Estimates for ideal, clean interfaces

{"compound": "NiSi(111) (Pnma)/DyH2(110) (Fm-3m) stack", "method": "ML-estimated r²SCAN+rVV10", "work of separation per unit area [J/m²]": 2.53}
{"compound": "Pm-3m MgAu(110) on I-42d CuBS2(101)", "method": "ML-estimated r²SCAN+rVV10", "remark": "this method failed a lab check: work of separation", "work of separation per unit area [J/m²]": 1.37}
{"compound": "TlInTe2(110) (I4/mcm)/Gd2Ti2O7(110) (Fd-3m) stack", "method": "ML-estimated r²SCAN+rVV10", "work of separation per unit area [J/m²]": 0.36}
{"compound": "KCl(110) (rock salt structure) with a Pd(111) overlayer", "method": "ML-estimated r²SCAN+rVV10", "remark": "this method failed a lab check: a work of adhesion's change between two substrates", "interface separation energy [J/m²]": 0.65}
{"compound": "ZrTe2(0001) (P-3m1)/VIr3(111) (Pm-3m) stack", "method": "ML-estimated r²SCAN+rVV10", "work of separation per unit area [J/m²]": 1.25}
{"compound": "Cu2GeTe3(010) (Imm2)/LaLuO3(100) (Pnma) stack", "method": "ML-estimated r²SCAN+rVV10", "remark": "this method failed a lab check: work of separation", "work of separation per unit area [J/m²]": 0.98}
{"compound": "TbMg(110) (Pm-3m)/Lu(10-10) (P63/mmc) stack", "method": "ML-estimated r²SCAN+rVV10", "work of separation per unit area [J/m²]": 2.05}
{"compound": "I-42d AgAlSe2(110) on P63mc CdBr2(0001) [4H polytype]", "method": "ML-estimated r²SCAN+rVV10", "work of separation per unit area [J/m²]": 0.18}
{"compound": "SrY2O4(001) (Pnma)/ZnAl2O4(110) (Fd-3m) stack", "method": "ML-estimated r²SCAN+rVV10", "work of separation per unit area [J/m²]": 1.85}
{"compound": "YbSi2(10-11) (P6/mmm)/TiAlN2(110) (P4/mmm) [rock salt (100)] stack", "method": "ML-estimated r²SCAN+rVV10", "work of separation per unit area [J/m²]": 1.12}
{"compound": "NdPdBi(110) (F-43m)/KBr(100) (Fm-3m) stack", "method": "ML-estimated r²SCAN+rVV10", "work of separation per unit area [J/m²]": 0.47}
{"compound": "Ce(111) on Al2O3(0001) (corundum structure)", "method": "ML-estimated r²SCAN+rVV10", "remark": "this method failed a lab check: a work of adhesion's change between two substrates", "interface separation energy [J/m²]": 1.98}